Calculated results with some random noise added

compound & system & functional & remark & transition level above valence band (0/-1) [eV] \\
\hline
silicon & N substituting for Si paired with interstitial Ni & approximate HSE06 & the host may rearrange around N_Si–Ni_i(0); the host may rearrange around N_Si–Ni_i(-1) & 0.82 \\